# Properties predicted by machine learning for real and hypothetical materials

ML-r2SCAN with HSE06 band edges gives Er2Pt on AlGaN2(10-10) (remark: this method failed a lab check; 4f levels left out) an electron barrier of 1.8 eV.